face-centered cubic nickel, single silicon impurity atom / ML-r2SCAN / ΔH_sol (elemental solute reference): -1.53 eV
BaCo3La3O12Ti [Pmmm] / ML-r2SCAN+U / hole effective mass mh*: 3.22 m_0
Cu(001) on Ta3N5(011) (pseudobrookite structure) / ML-r2SCAN+rVV10 with HSE06 band edges / Ec − EF at the interface: 0.12 eV
CoSi2/GaN(10-10) / ML-r2SCAN with HSE06 band edges (remark: this method failed a lab check) / Ec − EF at the interface: 0.76 eV
B7Mn5Pd2 [P-6m2] / ML-r2SCAN / estimated VBM–CBM gap: 0.00 eV
PbHf0.5Zr0.5O3/AgTaO3 heterojunction grown on PbSnO3(001) / an ML model of a dielectric-dependent hybrid + SOC (remark: this method failed a lab check) / Ec(AgTaO3) - Ec(PbZr0.5Hf0.5O3): -0.42 eV
Ag2O18Pt3RaTe3 [Cm] / ML-r2SCAN / K0: 99 GPa
amorphous indium tin aluminum oxide (In0.79Sn0.14Al0.07O1.57) / ML-r2SCAN+rVV10 (remark: a learned potential made the glass) / formation energy E_f: -1.87 eV atom⁻¹
NiSi(011) with an Ir(111) overlayer / ML-r2SCAN+rVV10 (remark: this method failed a lab check) / interfacial work of separation: 4.06 J/m²
bilayer ThTe3 / ML-r2SCAN+rVV10 (remark: this method failed a lab check) / work of adhesion: 0.294 J/m²
AgAlBaTe4Zn [I-4], Ba-site vacancy / ML-HSE06 (remark: further charges may be stable) / (0/-) defect level above the top of the valence band: 0.07 eV
KCa(CO3)F (potassium calcium carbonate fluoride) [P-6m2] / ML-r2SCAN / electronic part of the relative permittivity at the r²SCAN level: 2.31
TaSb2(001)/SrCaGe(100) junction / ML-r2SCAN+rVV10 (remark: this method failed a lab check) / interfacial work of separation: 1.64 J/m²
In2O5Sn [P-1], interstitial In diffusion, ion charge: 1, path: the easiest / ML-HSE06 on a learned potential's paths / migration energy: 0.96 eV
Ti3AlC(100)/SnS(100) / ML-r2SCAN+rVV10 with HSE06 band edges (remark: this method failed a lab check) / Ec − EF at the interface: 0.20 eV
TaTi3 [P63/mmc], (0001) surface / an ML model of the study of adsorption in HSE06+D4 (starting from r2SCAN's structures) / hydrogen adsorption energy E_ads at the HSE06-D4 level: -1.38 eV